# Predictions of a model fitted to DFT for real and hypothetical materials (not first-principles results)

With ML-r2SCAN, we obtain for orthorhombic Ba2Al3FeGePd7 (Amm2) a volume-specific absorption cross-section σ_abs/V of a small sphere in H₂O (700–1350 nm) of 5.63 μm²/μm³.
Calculations on SrPd2Al4 (P42/mnm) with ML-r2SCAN yield a volume-specific absorption cross-section σ_abs/V of a small sphere in H₂O (700–1350 nm) of 4.45 μm²/μm³.